crystal  space group  case  theory  result
monoclinic BaCl₂O₆Sr₃Y₂  P2₁, No. 4  -  ML-DFT-r2SCAN  shear modulus 39 GPa
In  Fm-3m  dilute Mo solute  ML-DFT-r2SCAN  heat of solution with respect to the pure elemental solute 2.1 eV